Estimated by a model fitted to DFT

We ran ML-predicted HSE06 on Te on the O sublattice directly beside an interstitial F atom in hexagonal La2O3 (remark: shallow levels aren't counted) and found that its transition level above valence band (+3/+1) is 1.35 eV.
We ran ML-HSE06 on As on the Hf site next to S replacing an O atom in monoclinic HfO2 (remark: shallow levels aren't counted) and found that its E(-1/-3) − E_VBM is 4.78 eV.
We ran estimated HSE06 on the Cl_C substitutional defect directly beside Cl substituting for C in C (Fd-3m) (remark: shallow levels aren't counted) and found that its ε(-1/-2) − E_V is 4.93 eV.
When iodine on the oxygen site paired with substitutional zirconium on the gallium sublattice in monoclinic Ga2O3 is calculated with surrogate HSE06 (remark: shallow levels aren't counted), the energy of the +4/+3 transition above the valence band top is 0.33 eV.
When Hf on Si's site next to Zn on Si's site in α-quartz SiO2 is calculated with estimated HSE06 (remark: shallow levels aren't counted), the E(-1/-2) − E_VBM is 3.13 eV.
We ran ML-predicted HSE06 on the As_N-Li_Al complex in wurtzite AlN (remark: shallow levels aren't counted) and found that its ε(+1/0) referenced to the valence band edge is 1.93 eV.
We ran ML-predicted HSE06 on a single Re atom replacing Hf in the first coordination shell of Ti substituting for Zr in HfZrO4 (Pc) (an ordered alloy) (remark: shallow levels aren't counted) and found that its -1/-2 charge-state transition energy above the VBM is 4.69 eV.
We ran surrogate HSE06 on a Mo_In substitution paired with Sb substituting for In in bixbyite In2O3 (remark: shallow levels aren't counted) and found that its +5/+4 charge-state transition energy above the VBM is 0.99 eV.
When the B_In-V_O pair in InGaZnO4 (P2/m) (an ordered alloy) is calculated with ML-HSE06 (remark: shallow levels aren't counted), the transition level for +2/0 relative to the VBM is 2.89 eV.
When N on Ga's site next to interstitial Li in hexagonal GaN is calculated with ML-estimated HSE06 (remark: shallow levels aren't counted), the E(0/-1) − E_VBM is 3.14 eV.
We ran ML-predicted HSE06 on the first-neighbour pair formed by interstitial Mn and substitutional Ge on the Sc site in bixbyite Sc2O3 (remark: shallow levels aren't counted) and found that its location of ε(+4/+3) above the valence band edge is 1.62 eV.
We ran ML-HSE06 on Sb in place of one C atom next to interstitial Fe in 4H-SiC (remark: shallow levels aren't counted) and found that its transition level above valence band (+3/+2) is 0.02 eV.